Estimates for ideal, clean interfaces

Crystal & Method & Remark & Result \\
\hline
cubic TlBr(100) with a monoclinic NdS$_2$(100) overlayer & surrogate r2SCAN+rVV10 & - & work of separation per unit area 0.43 J/m² \\
cubic TaN(100) with a hexagonal Pm(0001) overlayer & surrogate r2SCAN+rVV10 & - & work of separation per unit area 2.45 J/m² \\
rhombohedral NaBiO$_3$(0001) with a cubic FeNi$_3$(111) overlayer & surrogate r2SCAN+rVV10 & this method failed a lab check: work of separation & work of separation per unit area 3.48 J/m² \\
NaCl-type KI(100) with a wurtzite CuI(10$\bar{1}$0) overlayer & surrogate r2SCAN+rVV10 & - & work of separation per unit area 0.21 J/m² \\
film of Cu2ZnGeS4(110) [I-42m] on CaSnO3(010) [Pnma] & surrogate r2SCAN+rVV10 & - & work of separation per unit area 0.74 J/m² \\
cubic HfC(100) with a tetragonal Ti$_2$N(110) overlayer & surrogate r2SCAN+rVV10 & - & work of separation per unit area 2.78 J/m² \\
Pnma GeS(001) on Pna21 MgSiN2(010) & surrogate r2SCAN+rVV10 & - & work of separation per unit area 0.74 J/m² \\
NaCl-type KI(100) with a cubic Cs$_2$TeBr$_6$(100) overlayer & surrogate r2SCAN+rVV10 & - & work of separation per unit area 0.14 J/m² \\
orthorhombic Sr$_2$Sn(100) with an orthorhombic MgGeN$_2$(010) overlayer & surrogate r2SCAN+rVV10 & - & work of separation per unit area 1.1 J/m² \\
P63/mmc CrSb(0001) on P63/mcm Zr5Ge3(0001) & surrogate r2SCAN+rVV10 & - & work of separation per unit area 3.1 J/m² \\
cubic NbC(100) with a hexagonal Pm(0001) overlayer & surrogate r2SCAN+rVV10 & - & work of separation per unit area 2.64 J/m² \\
tetragonal CdZnTe$_2$(001) [zincblende (100)] with a cubic YPd$_3$(100) overlayer & surrogate r2SCAN+rVV10 & this method failed a lab check: work of separation & work of separation per unit area 1.57 J/m² \\
A15 Cr$_3$Si(100) with a FeB-type TiB(001) overlayer & surrogate r2SCAN+rVV10 & - & work of separation per unit area 4.85 J/m² \\
proustite Ag$_3$AsS$_3$(11$\bar{2}$0) with an orthorhombic ZrPtGe(101) overlayer & surrogate r2SCAN+rVV10 & this method failed a lab check: work of separation & work of separation per unit area 1.74 J/m² \\
D019 Ti$_3$Al(0001) with a TaN(10$\bar{1}$1) [P$\bar{6}$m2] overlayer & surrogate r2SCAN+rVV10 & - & work of separation per unit area 4.1 J/m² \\
orthorhombic ZrGe$_2$(010) with an A15 Nb$_3$Au(110) overlayer & surrogate r2SCAN+rVV10 & - & work of separation per unit area 3.87 J/m² \\
monoclinic As$_2$Te$_3$(001) with a CrSi2-type NbGe$_2$(10$\bar{1}$1) overlayer & surrogate r2SCAN+rVV10 & this method failed a lab check: work of separation & work of separation per unit area 1.22 J/m² \\
ZrC(110) (rock salt structure)/Pb(111) interface & surrogate r2SCAN+rVV10 & this method has passed no lab check, and failed one on pairs that react & interface separation energy 2.18 J/m² \\
γ-Ni(100) with an orthorhombic Mo$_2$C(101) overlayer & surrogate r2SCAN+rVV10 & - & work of separation per unit area 4.26 J/m² \\
cubic RbBr(100) with a tetragonal Nb$_4$N$_5$(001) overlayer & surrogate r2SCAN+rVV10 & this method failed a lab check: work of separation & work of separation per unit area 0.51 J/m² \\
hexagonal CuS(0001) with a γ-Ni(111) overlayer & surrogate r2SCAN+rVV10 & - & work of separation per unit area 2.44 J/m² \\
cubic LaS(100) with a L12 PaIr$_3$(110) overlayer & surrogate r2SCAN+rVV10 & - & work of separation per unit area 2.57 J/m² \\
cubic Mg$_3$P$_2$(110) with a bcc Cr(100) overlayer & surrogate r2SCAN+rVV10 & this method failed a lab check: work of separation & work of separation per unit area 1.58 J/m² \\
rhombohedral PdCoO$_2$(01$\bar{1}$5) with a delafossite PtCoO$_2$(0001) overlayer & surrogate r2SCAN+rVV10 & - & work of separation per unit area 3.59 J/m² \\
Mn5Si3-type Ti$_5$Si$_3$(0001) with a cubic Yb(111) overlayer & surrogate r2SCAN+rVV10 & - & work of separation per unit area 2.2 J/m² \\
NaTaO$_3$(001) (orthorhombic perovskite structure)/Fe(110) interface & surrogate r2SCAN+rVV10 & this method failed a lab check: a work of adhesion's change between two substrates & interface separation energy 1.45 J/m² \\
α-CaF$_2$(110) with a L12-ordered CuAu$_3$(110) overlayer & surrogate r2SCAN+rVV10 & this method failed a lab check: work of separation & work of separation per unit area 0.73 J/m² \\
hexagonal TiB$_2$(0001) with a hexagonal close-packed Lu(10$\bar{1}$1) overlayer & surrogate r2SCAN+rVV10 & - & work of separation per unit area 5.16 J/m² \\
orthorhombic Cr$_3$C$_2$(100) with a hexagonal Tb(10$\bar{1}$0) overlayer & surrogate r2SCAN+rVV10 & - & work of separation per unit area 3.93 J/m² \\
orthorhombic ZrGeTe$_4$(010) with a hexagonal Hf$_5$Al$_3$N(10$\bar{1}$0) overlayer & surrogate r2SCAN+rVV10 & this method failed a lab check: work of separation & work of separation per unit area 1.14 J/m² \\
monoclinic Ta$_2$Te$_3$(20$\bar{1}$) with a hexagonal Ti$_3$Se$_4$(10$\bar{1}$0) overlayer & surrogate r2SCAN+rVV10 & - & work of separation per unit area 0.94 J/m² \\
tetragonal TiAl$_3$(112) with a cubic YB$_{12}$(100) overlayer & surrogate r2SCAN+rVV10 & - & work of separation per unit area 3.81 J/m² \\